Task: estimate the ML-r2SCAN and r2SCAN+rVV10 result for Ba5MgAl2Ga2Se12 (space group Pna21).
Answer: ε(0) 11

Task: estimate the ML-PBEsol+U result for Ba15Tb5Ir4Ru6S18O27 (space group P63/mmc).
Answer: ε(0) 20

Q: What does ML-DFT (r2SCAN) give for As2Se2O9 (space group #9)?
A: The ε(0) is 18.

Q: What does ML-DFT (r2SCAN) give for ordered Mg0.75Cd0.25S (space group #215)?
A: The ε(0) is 7.

Q: What does ML-DFT (r2SCAN) give for CsTiMoO4(AsO4) (space group #143)?
A: The ε(0) is 10.

Q: What does ML-DFT (r2SCAN) give for Cs3RbTeAs6P3 (space group #5)?
A: The ε(0) is 8.

Q: What does ML-r2SCANh give for Ca2LaMoO6 (space group #2)?
A: The ε(0) is 29.

Q: What does ML-DFT (r2SCAN) give for Ca3ZnO4 (space group #123)?
A: The ε(0) is 32.

Q: What does ML-r2SCAN, with HSE06's ε∞ give for perovskite ErGaO3?
A: The ε(0) is 18.

Q: What does ML-r2SCANh give for Ca3Al2O6 (space group P21)?
A: The ε(0) is 11.

Task: estimate the ML-r2SCAN+U, with HSE06's ε∞ result for Sr2CuTaO6 (space group #87).
Answer: ε(0) 31

Q: What does ML-DFT (r2SCAN) give for Al2SiO5 (space group #136)?
A: The ε(0) is 7.

Task: estimate the ML-r2SCAN and PBEsol+U result for Ag4MgSb2S6 (space group #14).
Answer: ε(0) 17

Q: What does ML-DFT (r2SCAN) give for ordered Hg0.5Zn0.5As (space group #84)?
A: The ε(0) is 19.

Task: estimate the ML-r2SCAN+rVV10 and HSE06 result for LaCl4 (space group #141).
Answer: ε(0) 10

Q: What does ML-PBEsol+U give for SnP3O8 (space group #3)?
A: The ε(0) is 11.

Q: What does ML-r2SCANh give for Gd3AcO6 (space group #2)?
A: The ε(0) is 17.

Q: What does ML-DFT (r2SCAN) give for Ga2(MoO4)3 (space group #148)?
A: The ε(0) is 7.

Task: estimate the ML-r2SCAN and HSE06 result for CoTh2Se5 (space group #15).
Answer: ε(0) 25

Q: What does ML-HSEsol give for Sr2HfSe4 (space group #55)?
A: The ε(0) is 31.

Q: What does ML-r2SCAN and HSE06 give for Mn(AsH4)2 (space group #118)?
A: The ε(0) is 5.4.

Q: What does ML-r2SCAN and HSE06 give for Li2LaScNi2O8 (space group #2)?
A: The ε(0) is 18.

Task: estimate the ML-DFT (r2SCAN) result for In3B5O12 (space group #148).
Answer: ε(0) 8

Q: What does ML-DFT (r2SCAN) give for KSbO(OH)4 (space group #2)?
A: The ε(0) is 6.2.

Task: estimate the ML-r2SCAN and r2SCAN+rVV10 result for CsMgSiTe3 (space group #14).
Answer: ε(0) 9

Task: estimate the ML-DFT (r2SCAN) result for SrCaCu(PO4)2 (space group #2).
Answer: ε(0) 8

Q: What does ML-r2SCAN and r2SCAN+rVV10 give for OsRuSeS2O (space group #198)?
A: The ε(0) is 20.

Q: What does ML-DFT (r2SCAN) give for NbV3Cd8Bi4O24 (space group #2)?
A: The ε(0) is 20.

Q: What does ML-DFT (r2SCAN) give for double perovskite Ba2CaTeO6?
A: The ε(0) is 17.

Q: What does ML-DFT (r2SCAN) give for CaIn2O4 (space group #63)?
A: The ε(0) is 17.

Task: estimate the ML-r2SCAN and r2SCAN+rVV10 result for Sr2CdTeO6 (space group Fm-3m).
Answer: ε(0) 19

Q: What does ML-DFT (r2SCAN) give for KHo(CS3)2 (space group #15)?
A: The ε(0) is 8.